{"compound": "C12H13NO6", "space_group": "P-1, triclinic", "method": "ML-r2SCAN+rVV10", "electron effective mass [m₀]": 7.2}
{"compound": "Rh2UO6", "space_group": "P42/mnm", "method": "ML-r2SCAN meta-GGA", "electron effective mass [m₀]": 11.5}
{"compound": "Cu4SiGeS6", "space_group": "C2, monoclinic", "method": "ML-r2SCAN meta-GGA", "electron effective mass [m₀]": 0.31}
{"compound": "Mg2MnSn2O8", "space_group": "C2/c", "method": "ML-r2SCAN+U", "electron effective mass [m₀]": 3.8}
{"compound": "GaSnTaO6", "space_group": "P2_1/c, monoclinic", "method": "ML-r2SCAN+rVV10", "electron effective mass [m₀]": 0.69}
{"compound": "Al3SbP2", "space_group": "P-42_1m, tetragonal", "method": "ML-r2SCAN+rVV10", "electron effective mass [m₀]": 0.31}
{"compound": "C14H10O8", "space_group": "C2/c, monoclinic", "method": "ML-r2SCAN+rVV10", "electron effective mass [m₀]": 4.7}
{"compound": "CaScS2H", "space_group": "P4/nmm, tetragonal", "method": "ML-r2SCAN meta-GGA", "electron effective mass [m₀]": 0.46}
{"compound": "Ra3Y2WO12", "space_group": "P2_1/c, monoclinic", "method": "ML-r2SCAN meta-GGA", "electron effective mass [m₀]": 2.74}
{"compound": "La2ZnNiS5", "space_group": "Pnma", "method": "ML-r2SCAN+rVV10", "electron effective mass [m₀]": 2.16}
{"compound": "KYZnSe3", "space_group": "Cmcm, orthorhombic", "method": "ML-r2SCAN+rVV10", "electron effective mass [m₀]": 0.62}
{"compound": "Ba2CaMgAl2F14", "space_group": "C2/c, monoclinic", "method": "ML-r2SCAN+rVV10", "electron effective mass [m₀]": 0.54}
{"compound": "Sr3BiP", "space_group": "P2_1/c, monoclinic", "method": "ML-r2SCAN+rVV10", "electron effective mass [m₀]": 0.167}
{"compound": "Cu9H18N4S2", "space_group": "P-1, triclinic", "method": "ML-r2SCAN+rVV10", "electron effective mass [m₀]": 0.89}
{"compound": "Sr3In(BO3)3", "space_group": "R-3, rhombohedral", "system": "carriers: electrons", "method": "ML-HSE06 with spin-orbit coupling where it matters", "electron effective mass [m₀]": 0.56}
{"compound": "KWNbO6", "space_group": "Imma", "method": "ML-r2SCAN meta-GGA", "electron effective mass [m₀]": 1.33}
{"compound": "PbCuYS3", "space_group": "Cmcm, orthorhombic", "method": "ML-r2SCAN meta-GGA", "electron effective mass [m₀]": 0.67}
{"compound": "La2GeO4Se", "space_group": "Pbcm, orthorhombic", "method": "ML-r2SCAN meta-GGA", "electron effective mass [m₀]": 2.13}
{"compound": "BeYS2F", "space_group": "P4/mmm, tetragonal", "method": "ML-r2SCAN+rVV10", "electron effective mass [m₀]": 0.36}
{"compound": "SrIn2As2O7", "space_group": "Pmm2, orthorhombic", "method": "ML-r2SCAN meta-GGA", "electron effective mass [m₀]": 0.76}
{"compound": "C8H8N2O4Cr2", "space_group": "P2_1/c, monoclinic", "method": "ML-r2SCAN+rVV10", "electron effective mass [m₀]": 10.1}
{"compound": "CsZnScI6", "space_group": "P312, trigonal", "method": "ML-r2SCAN+rVV10", "electron effective mass [m₀]": 3.9}
{"compound": "K2UO2Br4", "space_group": "C2/m, monoclinic", "method": "ML-r2SCAN+rVV10", "electron effective mass [m₀]": 26.5}
{"compound": "ZnInGaS4", "space_group": "P1", "method": "ML-r2SCAN meta-GGA", "electron effective mass [m₀]": 0.250}
{"compound": "P17H16O4S2", "space_group": "C2/c, monoclinic", "method": "ML-r2SCAN+rVV10", "electron effective mass [m₀]": 4.1}
{"compound": "Mg2SnPbW2C2O14", "space_group": "C2, monoclinic", "method": "ML-r2SCAN+rVV10", "electron effective mass [m₀]": 3.2}
{"compound": "Pu2Ag8BiSeF17", "space_group": "Pmmm", "method": "ML-r2SCAN meta-GGA", "electron effective mass [m₀]": 30}
{"compound": "Fr2Cs6MnZn3Se8", "space_group": "Ibam, orthorhombic", "method": "ML-r2SCAN+rVV10", "electron effective mass [m₀]": 0.31}
{"compound": "Cs7Rb9Bi2Au14", "space_group": "P-1, triclinic", "method": "ML-r2SCAN meta-GGA", "electron effective mass [m₀]": 0.57}
{"compound": "Na2ThAu2Se2S2", "space_group": "R3m, rhombohedral", "method": "ML-r2SCAN meta-GGA", "electron effective mass [m₀]": 0.33}
{"compound": "AgMg2GaSe4", "space_group": "I-42m, tetragonal", "method": "ML-r2SCAN+rVV10", "electron effective mass [m₀]": 0.191}
{"compound": "Ag2MgSiS4", "space_group": "Pmn2_1, orthorhombic", "method": "ML-HSE06 with spin-orbit coupling where it matters, over all directions", "electron effective mass [m₀]": 0.268}